Surrogate-model predictions

Fm-3m PtSn2(110) on top of Pm-3m RbAu(110) by surrogate r2SCAN+rVV10 (remark: this method failed a lab check: work of separation) => work of separation W_sep 0.9 J m⁻²
Pm-3m HoRh(110) on Pm-3m LaZn(110) by surrogate r2SCAN+rVV10 => work of separation W_sep 2.3 J m⁻²
I-43d Cu15Si4(100) on top of Fm-3m Pb(100) by surrogate r2SCAN+rVV10 => work of separation W_sep 1.6 J m⁻²
Pm-3m NdCd(100) on top of Fd-3m C(110) by surrogate r2SCAN+rVV10 (remark: this method failed a lab check: work of separation) => work of separation W_sep 3.8 J m⁻²
Pnma PdSi(101) on P63/mmc PdTe(10-10) by surrogate r2SCAN+rVV10 => work of separation W_sep 1.2 J m⁻²
P4132 Ta3Al2C(110) on Pm-3m Ca3SnO(110) by surrogate r2SCAN+rVV10 (remark: this method failed a lab check: work of separation) => work of separation W_sep 1.9 J m⁻²
Pm-3m VTc(110) on P63/mmc Zr2InN(0001) by surrogate r2SCAN+rVV10 => work of separation W_sep 4.8 J m⁻²
Cmcm TiSi2(010) on top of P212121 ZnO2H2(001) by surrogate r2SCAN+rVV10 (remark: this method failed a lab check: work of separation) => work of separation W_sep 1.9 J m⁻²
Pm-3m YMg(100) on P21/m MoTe2(001) by surrogate r2SCAN+rVV10 => work of separation W_sep 1.7 J m⁻²
P63/mmc Ru(0001) on top of Pm-3m PrB6(111) by surrogate r2SCAN+rVV10 => work of separation W_sep 3.2 J m⁻²
I4/mcm TiSb2(112) on top of Fm-3m Cu(111) by surrogate r2SCAN+rVV10 => work of separation W_sep 2.1 J m⁻²
Fm-3m Ni(110) on top of Fm-3m Ir2P(110) by surrogate r2SCAN+rVV10 => work of separation W_sep 3.8 J m⁻²
Pm-3m NdCd(100) on top of Pnma NiSi(111) by surrogate r2SCAN+rVV10 => work of separation W_sep 3.4 J m⁻²
Ibam Ti6Ge5(010) on top of I4/mmm Mn3Ga(001) by surrogate r2SCAN+rVV10 => work of separation W_sep 3.4 J m⁻²
P4/nmm LaOBr(001) on top of P63/mmc AgCoO2(0001) by surrogate r2SCAN+rVV10 => work of separation W_sep 0.5 J m⁻²
P63/mmc BaAgP(0001) on P-3m1 BaMg2P2(0001) by surrogate r2SCAN+rVV10 => work of separation W_sep 0.7 J m⁻²